Estimates, from a fitted model

For each compound: ML-estimated maximum zone-centre phonon frequency [cm^-1]; ML-estimated hardness [GPa]; ML-estimated melting point [kelvin]; ML-estimated isotropic shear modulus [GPa]; ML-estimated heat of formation [eV/atom]
LaMn0.41Ga0.59O3: 672, 9.2, 1952, 67, -3.04
In2NiRu2Se8: 273, 3.33, 1126, 26.9, -0.49
Ba2CaMoS6 (space group Fm-3m, #225): 466, 2.85, 1513, 24.1, -1.67
K2AgBiCl6: 280, 0.67, 711, 8.1, -1.45
LiNaSeO4: 944, 2.15, 880, 21.7, -1.61
Sr2CaSO6 (space group P21/c, #14): 1006, 5.1, 1873, 51, -2.84
Cs3CrO8: 957, 1.46, 776, 9.1, -1.30
PdMnS2: 375, 2.69, 1345, 25.7, -0.69